Approximate values from a learned model for possibly hypothetical materials (not simulated directly)

V2GaN MAX phase, Ga/V site exchange, charge: 0; ML-r²SCAN; E_f (close antisite pair): 3.14 eV